At the ML-DFT-r2SCAN level, Zr3Ni7SbP3 (space group R-3m) shows a plasma energy ħω_p of 2.48 eV. According to ML-DFT-r2SCAN, ScGe9Te7As5Pt15 (space group Pnnm) has a G-modulus of 53 GPa. At the ML-r²SCAN+rVV10 level, amorphous Ti0.74B0.14Zr0.12O1.356N0.383 (remark: a learned potential made the glass) shows a mass density of 4.07 g cm⁻³. According to ML-DFT-r2SCAN, a single Na ↔ Au site swap in NaAuH2 (space group R-3m) (charge: 0) has an energy cost of swapping two nearby atoms of 1.82 eV. At the ML model of the study of a defect (r²SCAN, against HSE06's band edges) level, a H interstitial in Cs2Pb(SO4)2 (space group R-3m) (remark: further charges may be stable) shows a defect formation energy at mid-gap under the most favorable growth conditions of 1.23 eV. At the ML-r²SCAN+rVV10 level, single-layer WSi2N4 on a VN(100) electrode shows a work of separation without relaxation of 0.43 J/m². At the ML-DFT-r2SCAN level, Ca2GaIn3 (space group R-3m) shows a bulk modulus of 47.2 GPa. At the ML-HSE06 with spin–orbit coupling level, the In0.3125Ga0.6875As/AlAs heterojunction, pseudomorphic on Al0.9375Ga0.0625As(001) (remark: this method failed a lab check) shows a conduction band offset Ec(AlAs) − Ec(In0.3125Ga0.6875As) of 0.42 eV. According to ML-r²SCAN, quasi-harmonic to first order, SrTa2BeB2O10 (space group Cm) has a r2SCAN-calculated average linear thermal expansivity at room temperature of 5.1 10⁻⁶/K. At the ML-DFT-r2SCAN level, a neutral O vacancy defect in Zr3GeO8 (space group Cmmm) (O-rich) shows a defect formation enthalpy ΔHf of 5.08 eV. At the ML-DFT-r2SCAN level, a-ZrO2 with a Cr3Y metal gate (remark: a learned potential made the glass) shows an ideal work of separation with unrelaxed surfaces of 3.80 J/m². According to ML-r²SCAN+rVV10, two-layer SrGa2Se4 (remark: this method failed a lab check) has a work of adhesion of 0.269 J/m². At the ML-r²SCAN+rVV10 with HSE06 band edges level, cubic SrTiO3(100) covered by cubic ZnS(110) shows a valence band offset Ev(ZnS) − Ev(SrTiO3) of 1.19 eV. According to ML-DFT-r2SCAN, amorphous Si69Ta23Co8 oxide (remark: a learned potential made the glass) has a static relative permittivity of 6.11. At the ML-DFT-r2SCAN level, a (0001)-oriented surface of TiTa2Pd2C2 (space group R-3m) shows a surface formation energy of 1.21 J/m². According to ML-r²SCAN+rVV10, amorphous Ge6As18Se44Te32 (remark: a learned potential made the glass) has an E of 16.1 GPa. At the ML-r²SCAN+rVV10 level, bilayer HfPI (remark: this method failed a lab check) shows a work of adhesion of 0.281 J/m². According to ML-DFT-HSE06, Co3MnSi2O8 (space group P-3m1) has a predicted energy gap of 3.72 eV. According to ML-r²SCAN with HSE06 band edges, a Li dopant on a Zn site in AgZn2AlS4 (space group I-42m) (under the most favorable growth conditions for the defect) (remark: further charges may be stable) has a defect formation energy at mid-gap of -0.13 eV. At the ML-r²SCAN+rVV10 level, BaCuSnGeAs4 (space group R-3m) shows a G-modulus of 26.5 GPa. At the ML-r²SCAN+rVV10 level, TiZnAl17As19 (space group P1) shows a predicted energy gap of 1.25 eV. According to ML-r²SCAN with HSE06 band edges, a K dopant on a Ca site in CaGe4O9 (space group C2) (under the most favorable growth conditions for the defect) (remark: further charges may be stable) has a defect formation energy at mid-gap of 1.09 eV. According to an ML model of the study of adsorption in HSE06+D4 (starting from r²SCAN+rVV10's structures), a (100)-oriented surface of HfRhZn2 (space group Pmmn) has a ΔE_S* (HSE06+D4) of -2.69 eV. According to ML-DFT-HSE06, Zr7TiVZnN3 (space group P-4m2) has a predicted energy gap of 0.00 eV. At the ML-DFT-PBEsol level, Mg21O20 (space group Pmmm) shows a formation energy from the elements of -2.65 eV/atom. According to ML-DFT-HSE06, AgCo2S4 (space group Fd-3m) has a predicted energy gap of 0.00 eV. According to ML-DFT-HSE06, a Re interstitial in cubic Mg3N2 (remark: further charges may be stable) has a trap level Et − Ev (0/+) of 2.35 eV. According to ML-r²SCAN+U, Na2Cr2GaAgO6 (space group P1) has a CBM effective mass of 0.91 m0. At the ML-DFT-r2SCAN level, a neutral Hf vacancy defect in Hf5Mg2Ge4 (space group Pbam) (Hf-rich) shows a defect formation enthalpy ΔHf of 1.62 eV. At the ML-r²SCAN with hybrid band edges level, amorphous Ti0.8Nb0.2O2.1 on monolayer WSe2 (remark: a learned potential made the glass; this method failed a lab check) shows a conduction band offset (barrier for electrons) of -0.39 eV. According to ML-DFT-HSE06, the (31-1) surface of CaIrF6 (space group C2/m) (from the bulk band edges) has an ionization potential of 8.43 eV. According to ML-r²SCAN+rVV10, Ba3CaS4 (space group Cmmm) has a formation energy from the elements of -2.40 eV/atom.